compound, space group, theory, result
La₃Pd₂Hg₃(101̄0), "P6̄2m, No. 189", "ML-BEEF-vdW, on RPBE's structures", BEEF-vdW hydrogen adsorption energy E_ads -0.41 eV
Ti₃C₂N(101̄2), "P3̄m1, No. 164", an ML model of the study of adsorption in HSE06 (starting from r2SCAN's structures), ΔE_Cl* (HSE06) -1.01 eV